Estimated by a model fitted to DFT

Calculations on a nearest-neighbor C_O–Clᵢ pair in theta-aluminum oxide with ML-estimated HSE yield a binding energy E_b for (C_O-Clᵢ) (q = -3) formed from C_O (q = -2) + Clᵢ (q = -1) (positive means attraction) of -0.2 eV. Calculations on a nearest-neighbor La_B–Niᵢ pair in zinc blende boron arsenide with ML-predicted HSE yield a binding energy E_b for neutral defects (positive means attraction) of 0.17 eV. With ML-HSE, we obtain for a nearest-neighbor Al_Hf–Cd_Hf pair in baddeleyite-type hafnia a binding energy E_b for Fermi level at the host's own trapped hole's level (positive means attraction) of 1.03 eV. With ML-HSE, we obtain for a nearest-neighbor Ti_Ga–Beᵢ pair in wurtzite gallium(III) nitride a binding energy E_b for (Ti_Ga-Beᵢ) (q = +3) formed from Ti_Ga (q = +1) + Beᵢ (q = +2) (positive means attraction) of -0.85 eV. With ML-HSE, we obtain for a nearest-neighbor V_N–Naᵢ pair in β-silicon nitride a binding energy E_b for (V_N-Naᵢ) (q = 0) formed from V_N (q = -1) + Naᵢ (q = +1) (positive means attraction) of 1.98 eV. With ML-estimated HSE, we obtain for Ag on Zn's site next to Ba on Zn's site in zinc-blende ZnS [F-43m] a binding energy E_b for (Ag_Zn-Ba_Zn) (q = +1) formed from Ag_Zn (q = +1) + Ba_Zn (q = 0) (positive means attraction) of 0.22 eV. Calculations on a nearest-neighbor Au_Ge–Sb_Ge pair in diamond-cubic germanium [Fd3̄m] with surrogate HSE yield a binding energy E_b for (Au_Ge-Sb_Ge) (q = 0) formed from Au_Ge (q = -1) + Sb_Ge (q = +1) (positive means attraction) of 0.54 eV. With estimated HSE, we obtain for a nearest-neighbor Hᵢ–Niᵢ pair in diamond cubic silicon a binding energy E_b for (Hᵢ-Niᵢ) (q = +1) formed from Hᵢ (q = +1) + Niᵢ (q = 0) (positive means attraction) of 0.26 eV. With estimated HSE, we obtain for a nearest-neighbor Si_Ga–W_Ga pair in zinc blende gallium(III) arsenide a binding energy E_b for (Si_Ga-W_Ga) (q = +3) formed from Si_Ga (q = +1) + W_Ga (q = +2) (positive means attraction) of -0.53 eV. With estimated HSE, we obtain for interstitial Cu next to interstitial K in alpha-quartz SiO2 [P3221] a binding energy E_b for p-type limit, E_F = E_v (positive means attraction) of -1.35 eV. Calculations on a nearest-neighbor Cl_C–Mg_C pair in 4H-silicon carbide with ML-HSE yield a binding energy E_b for (Cl_C-Mg_C) (q = +3) formed from Cl_C (q = +3) + Mg_C (q = 0) (positive means attraction) of 0.99 eV. With ML-HSE, we obtain for Se on O's site next to Si on O's site in cubic Sc2O3 [Ia-3] a binding energy E_b for n-type limit, E_F = E_c (positive means attraction) of 0.57 eV. Calculations on C on Se's site next to Cd on Zn's site in zinc-blende ZnSe [F-43m] with estimated HSE yield a binding energy E_b for (C_Se-Cd_Zn) (q = 0) formed from C_Se (q = 0) + Cd_Zn (q = 0) (positive means attraction) of 0.42 eV. With estimated HSE, we obtain for a nearest-neighbor F_O–La_Cu pair in cubic copper(I) oxide [Pn3̄m] a binding energy E_b for E_F = E_v + E_g/2 (positive means attraction) of 1.97 eV. Calculations on a vacancy of Be next to interstitial Ni in wurtzite BeO [P63mc] with ML-estimated HSE yield a binding energy E_b for (V_Be-Niᵢ) (q = +1) formed from V_Be (q = -1) + Niᵢ (q = +2) (positive means attraction) of 3.41 eV. Calculations on a nearest-neighbor Ca_Ga–Niᵢ pair in monoclinic gallium(III) oxide with ML-HSE yield a binding energy E_b for (Ca_Ga-Niᵢ) (q = -1) formed from Ca_Ga (q = -1) + Niᵢ (q = 0) (positive means attraction) of 0.31 eV.